Rough figures, taken from calculations and perturbed at random.

Modelling the Vac_O-Vac_O complex in HfSiO4 (#141) with approximate HSE06, one finds that the binding energy of the complex (> 0 is attractive) for neutral defects is about 0.31 eV.
The approximate r2SCAN segregation energy relative to bulk germanium for the Ge/Si(111) heterostructure with an interfacial Ge or Si atom replaced by Bi (1.95×10¹⁴ per cm²) is about -0.19 eV.
Approximate HSE06 predicts the donor level (0/1+) below E_c for the Sn_Ga-N_i complex in wurtzite GaN to be 0.79 eV.
With exchange and correlation described by approximate HSE06, the binding energy of the complex (> 0 is attractive) for neutral defects for As on Si's site next to interstitial F in zinc-blende SiGe (F-43m, an ordered alloy) (remark: F_i can rearrange into a lower defect) is 1.9 eV.
Approximate HSE06 predicts the binding energy of the complex (> 0 is attractive) for Fermi level at the host's own trapped hole's level for the Be_Ga-C_O complex in beta-Ga2O3 (#12) (remark: Be_Ga–C_O(+5) has rearranged away from the named sites; Be_Ga–C_O(+5) may not be converged; C_O(+5) may not be converged) to be about 4.76 eV.
The table lists the approximate HSE06 change in band lineup (InAs minus GaSb) for N in place of Sb at the interface of InAs on GaSb(001) (1.33×10¹⁴ per cm²) as about 0.1 eV.
